Note: every value here is a machine-learned estimate of the named method's result; none was calculated or measured. Some random noise has been added.

For a film of Nb(110) on CuAl2-type Ta2B(101) with 0.25 ML of N at the interface (remark: not checked against measurements), we find the ML-r2SCAN relaxed separation work to be about 3.98 J/m².
Modelling S substituting for Si at the interface that Si(001) forms with Sr (remark: an idealized interface) with ML-r2SCAN, one finds that the segregation energy (final minus initial energy as the dopant leaves the semiconductor interior for the best interface site) is about -3.21 eV.
The predicted binding energy (cost of moving the two defects far apart, all species neutral) for H at an interstitial site immediately neighbouring an interstitial Ag atom in GeO2 (P3121), using ML-HSE06, is about 0.73 eV.
For the Al(111)/TiSi-ended Ti5Si3(0001) (Mn5Si3 structure) boundary decorated with 0.43 ML of Mn (remark: this method has passed no lab check, and failed one on pairs that react), the work of separation (relaxed separated slabs minus the joined interface, per unit area, with the impurity on its preferred side) expected from ML-r2SCAN+rVV10 is 3.3 J/m².
ML-HSE06 predicts the neutral complex binding energy for substitutional Sc and Au occupying one Si site in adjacent positions in the silicon lattice to be 1.0 eV.
The ML-HSE06 result for the incremental interstitial binding energy of the complex formed when one S atom in an interstitial position joins a vacant site bordered by three Se in substitutional positions in germanium (remark: all defects neutral) is about 1.73 eV.
